Estimates, from a fitted model

For each compound: ML-estimated thermal conductivity [W/(m K)]; ML-estimated formation enthalpy [eV/atom]; ML-estimated characteristic Debye temperature [kelvin]; ML-estimated bulk modulus B [GPa]
BaY4Se7 is 1.2, -2.2, 240, 58
Si3P4 is 12, -0.23, 490, 69
Al0.13Bi1.87Se3 is 0.62, -0.35, 170, 40.5
Sc0.34Bi1.66Si2O7 is 1.7, -2.5, 390, 72
Al0.8B0.2N is 13, -1.5, 960, 218
K3Ga2Sb3 is 1.8, -0.42, 170, 21.6
manganese disilicide (MnSi2) is 10, -0.28, 730, 152
Li0.94Ag0.06AlSe2 is 2.7, -1.2, 270, 43.0
CaSb2Te4 is 1.0, -0.56, 180, 34.9
Pr2Se4O11 is 1.5, -1.9, 280, 45.1
KMn(TeO4)2 is 2.4, -1.5, 350, 75
Fe2S2O7 is 2.9, -1.6, 470, 64
TlCrO2 is 4.6, -1.7, 320, 116
FeAsO3 is 3.8, -1.5, 380, 71
SrLiBi is 2.2, -0.9, 210, 33.7
HfNiTe5 is 12, -0.52, 170, 36.1
PrAlS3 is 1.4, -1.9, 350, 83
orthorhombic H6Ge2S (Pbcn) is 4.4, 0.03, 210, 8.0
CoSbSe2O is 1.5, -0.61, 210, 40.8
orthorhombic HfTe1.5As3.5 (Cmcm) is 1.7, -0.52, 220, 47.0
Rb0.05Ti0.957S2 is 4.0, -1.4, 310, 41.3
Sc0.94Al0.06N is 13, -2.1, 840, 219
PrPt0.42Zn1.58 is 11, -0.59, 220, 74
Al0.1Ga0.9N is 32, -0.8, 640, 200
RbPb2I5 is 0.33, -0.9, 100, 12.1
PdCl4 is 3.3, -0.41, 170, 15.7
cubic Zn0.49Be0.51S (F-43m) is 14, -1.1, 460, 91
Ag4SnP10 is 1.5, -0.08, 320, 67
HoCd3Si3Sb7 is 1.7, -0.19, 220, 55
Cd3P is 6.5, -0.10, 190, 54
BaFeTe3 is 0.9, -0.9, 170, 35.9
Al0.4In0.6N is 20, -0.68, 510, 159